Surrogate-model predictions

film of Ag(001) on YAlO3(001)
functional: surrogate r²SCAN+rVV10
remark: this method failed a lab check: a work of adhesion's change between two substrates
work of separation: 0.92 J m⁻²

Cs2HgO2(101) on CaZnF4(112)
functional: surrogate r²SCAN+rVV10
work of separation: 0.44 J m⁻²

P-3m1 Ta2C(01-11) on I-4 InPS4(100)
functional: surrogate r²SCAN+rVV10
remark: this method failed a lab check: work of separation
work of separation: 2.43 J m⁻²

LuRh2(100) on Au(100)
functional: surrogate r²SCAN+rVV10
work of separation: 3.6 J m⁻²